{"formula": "trigonal magnesium copper zinc phosphide Mg3Cu2Zn2P4", "sg": "P-3m1", "xc": "ML-HSE06", "predicted band-gap energy [eV]": 0.12}